These calculated values have been blurred a little, so none is exact.

Note that the approximate r2SCAN unrelaxed W$_{ad}$ for crystalline V$_3$AlC$_4$ deposited on a-ZrO$_2$, with 4.5 O/nm² at the interface (remark: a learned potential made the glass) is about 4.3 J/m².
Note on interstitial Ta ($\mathrm{Ta_{i}}$) diffusion in GaAs (+2 charge state, unpaired electrons: 3) (remark: If the spin changes on the way, to 1 unpaired electrons, the barrier in r2SCAN could be as low as 1.73 eV): 3D migration barrier with approximate r2SCAN is about 2.20 eV.
The approximate r2SCAN (VASP, relaxed) number for the change in electron barrier height (ΔΦ$_B$,n) of tin replacing silicon at site 1 (surrounded by 3 Ge and 1 Si) in atomic layer 1 of sample 15 of an amorphous Ti$_{0.50}$(Si,Ge)0.50 contact on Si$_{0.5}$Ge$_{0.5}$ is 0.05 eV.
Our approximate r2SCAN+rVV10 with HSE06 band edges estimate of the n-type Schottky barrier height for a P6$_3$/mmc Ti(10$\bar{1}$1)/F$\bar{4}$3m TiCoSb(110) Schottky contact (remark: this method failed a lab check: a barrier's change between two metals on one substrate) is about 0.42 eV.
For reference, the approximate HSE06 binding energy E$_b$ (positive = bound) for neutral pair from neutral constituents for Ca on Ga's site next to In on Ga's site in wurtzite GaN (P63mc) is about 0.07 eV.
Approximate r2SCAN puts the diffusion activation energy Q for migration of the $\mathrm{Zn_{Ti}}$–$\mathrm{Vac_{Ti}}$ pair in Ti (P6$_3$/mmc, hexagonal, hcp) at 2.21 eV.
Applied to InSb/In0.875Ga0.125Sb on In0.875Ga0.125Sb(001), approximate HSE06 + spin-orbit coupling gives the VBO (InSb relative to In$_{0.875}$Ga$_{0.125}$Sb) as about 0.13 eV.
With exchange and correlation described by approximate HSE06, the binding energy E$_b$ (positive = bound) for neutral pair from neutral constituents for the complex formed by Hf at the La position and F at the O position in hexagonal La$_2$O$_3$ (P$\bar{3}$m1, trigonal) (remark: a level of F_O(0) may be missing; a level of Hf_La(0) may be missing) is about 0.3 eV.
Approximate HSE06 | the Te-on-N substitutional defect at the interface of AlN on (0001)-oriented GaN (2.85 x 10^14 cm^-2) | impurity energy on the N sublattice in the fourth atomic plane of GaN, referenced to the principal interfacial site | about 0.0 eV
This section concerns the MgSe/InGaP (In content 68.75%) heterojunction on InP(110) (remark: this method failed a lab check: barrier for electrons), whose CBO (In$_{0.6875}$Ga$_{0.3125}$P relative to MgSe) in approximate HSE06 + spin-orbit coupling is about -0.8 eV.
Within the approximate HSE06 approximation, the binding energy E$_b$ (positive = bound) for Fermi level in the middle of the gap for the complex formed by Si at the Ga position and P at the N position in GaN takes the value about -0.22 eV.
Approximate HSE06 predicts the binding energy E$_b$ (positive = bound) for neutral pair from neutral constituents for interstitial C next to interstitial N in diamond cubic Si (Fd-3m) to be about 3.17 eV.
The approximate r2SCAN+rVV10 with HSE06 band edges prediction for the n-type Schottky barrier height of a P$\bar{6}$m2 WC(10$\bar{1}$1)/Pnma Sn$_2$S$_3$(001) Schottky contact (remark: this method failed a lab check: a barrier's change between two metals on one substrate) is 1.02 eV.
The value we adopt for the approximate HSE06 3D migration barrier of K migration by the interstitial mechanism in SiGe (F-43m, ordered zinc-blende, charge +1) is 1.5 eV.
